These calculated values have been blurred a little, so none is exact

## quartz (SiO2) (P3221), substitutional N on the O sublattice paired with N replacing an O atom
approximate HSE06 results
remark: the host may rearrange around N_O–N_O(0); N_O–N_O(0) may not be converged
transition level above valence band (0/-1): 4.58 eV

## monoclinic Ga2O3, In substituting for Ga directly beside the Ti-on-Ga substitution
approximate HSE06 results
energy of the +1/0 transition above the valence band top: 3.84 eV

## monoclinic HfO2, interstitial F and C substituting for O side by side
approximate HSE06 results
remark: C_O–F_i(+4) can rearrange into a lower defect; C_O–F_i(+3) can rearrange into a lower defect; C_O–F_i can rearrange into a lower defect
+4/+3 level, VBM-referenced: 1.5 eV

## silicon, sulfur atom occupying a silicon site
approximate HSE06 results
location of ε(+2/+1) above the valence band edge: 0.61 eV